# Approximate values from a learned model for real and hypothetical materials

Within ML-HSEsol, CuTa2O6 (space group R3) is found to have an optical dielectric constant of 4.82.

B1 In1 N1 Nb1 O3 (space group P-1, triclinic) was studied in ML-PBEsol+U, on the structure from r2SCAN+U, where its optical dielectric constant equals 6.43.

Cl2 Nd2 O8 Ti3 (space group Pbcn, orthorhombic) was studied in ML-HSE06, where its optical dielectric constant equals 4.19.

Ba2Mg3TeSe4 (space group C2/c) was studied in ML-r2SCAN, where its ion-clamped dielectric constant (r²SCAN) equals 5.20.

NaNiPO4 (sodium nickel phosphate) (space group Cc, monoclinic) was studied in ML-HSE06, where its optical dielectric constant equals 2.75.

Hf4Sc3CrGa4Se16 (space group P-1) was studied in ML-r2SCAN+rVV10 and PBEsol+U, where its optical dielectric constant equals 11.2.

Al2 Bi4 O9 (space group P21/c, monoclinic) was studied in ML-r2SCAN, where its ion-clamped dielectric constant (r²SCAN) equals 4.69.

O6 Pa2 Pb1 (space group P21/c, monoclinic) was studied in ML-r2SCAN, where its optical dielectric constant equals 5.07.

ordered Ba0.5Ca0.5F2 (space group Cmc21, orthorhombic) was studied in ML-PBEsol+U, where its optical dielectric constant equals 2.29.

Within ML-r2SCAN, NiAg2O4 (space group I41/a) is found to have an ion-clamped dielectric constant (r²SCAN) of 11.4.

F9 Fe1 Na3 Ni1 Zn1 (space group P21/c, monoclinic) was studied in ML-HSE06, where its optical dielectric constant equals 2.14.

HoAgTeSe (space group P21) was studied in ML-r2SCAN and r2SCAN+rVV10, where its optical dielectric constant equals 9.1.

Ba1 Cd7 Mg8 O16 (space group F-43m, cubic) was studied in ML-r2SCAN, where its ion-clamped dielectric constant (r²SCAN) equals 4.17.

NiMoO4 (nickel molybdate) (space group Cmcm, orthorhombic) was studied in ML-HSE06, where its optical dielectric constant equals 3.84.

CaNb2O6 (space group P-31m) was studied in ML-HSE06, where its optical dielectric constant equals 4.03.

Within ML-PBE0, Ge3 O15 Sr3 Ti2 Zr1 (space group C2/c, monoclinic) is found to have an optical dielectric constant of 3.65.

Ba2 Cs1 F1 Ge1 O4 (space group I4/mcm, tetragonal) was studied in ML-r2SCAN, where its ion-clamped dielectric constant (r²SCAN) equals 3.23.

Within ML-HSE06, Ag3 F7 Na1 (space group Cm, monoclinic) is found to have an optical dielectric constant of 3.24.

C14H14NiAs2O8 (space group P-1, triclinic) was studied in ML-HSE06, where its optical dielectric constant equals 2.99.

Within ML-HSE06, Na2LiTi3H3F18 (space group P1) is found to have an optical dielectric constant of 2.01.

Within ML-PBEsol+U, Ba17Mg3Nb4O30 (space group Pmc21) is found to have an optical dielectric constant of 4.30.

Within ML-HSE06, Bi1 Li2 O6 Ta1 (space group P2221, orthorhombic) is found to have an optical dielectric constant of 4.51.

Within ML-r2SCAN, In1 N1 O2 Zr1 (space group Pc, monoclinic) is found to have an ion-clamped dielectric constant (r²SCAN) of 5.69.

Co2 Sn1 Te1 Zr2 (space group I-42d, tetragonal) was studied in ML-HSE06, where its optical dielectric constant equals 16.8.

CsBaP (space group Pnma) was studied in ML-r2SCAN, where its optical dielectric constant equals 6.06.

Hf4 O12 Ra3 Sr1 (space group Im-3m, cubic) was studied in ML-r2SCAN, where its optical dielectric constant equals 4.33.

CsK3SrBr3F3 (space group Pm-3m) was studied in ML-HSE06, where its optical dielectric constant equals 2.38.

Within ML-r2SCAN, B4 Dy1 Mo1 (space group Pbam, orthorhombic) is found to have an optical dielectric constant of 30.2.

Within ML-HSE06, Ba2 K1 O15 P5 (space group Pc, monoclinic) is found to have an optical dielectric constant of 2.40.

Within ML-r2SCAN, Ag2 O15 Pb1 Te1 Ti5 (space group P3m1, trigonal) is found to have an ion-clamped dielectric constant (r²SCAN) of 6.22.

Cu1 Gd1 O1 Te1 (space group P4/nmm, tetragonal) was studied in ML-r2SCAN, where its optical dielectric constant equals 8.2.

Within ML-r2SCAN, S30 Ti7 (space group P1, triclinic) is found to have an ion-clamped dielectric constant (r²SCAN) of 7.03.